Estimated by a model fitted to DFT

La₄Ti₃O₁₂(01-12)/BaSb₂O₆(11-20) interface | ML-predicted r2SCAN+rVV10 | work of separation: 1.33 J m⁻²
P4/mmm CoPt(001) on R-3m CuAlO2(11-20) | ML-predicted r2SCAN+rVV10 (remark: this method failed a lab check: work of separation) | work of separation: 1.57 J m⁻²
Nb₃Ge(111)/ThN(111) interface | ML-predicted r2SCAN+rVV10 | work of separation: 3.02 J m⁻²
Cmcm YSi(001) on P63/mmc PtSn(10-10) | ML-predicted r2SCAN+rVV10 | work of separation: 2.15 J m⁻²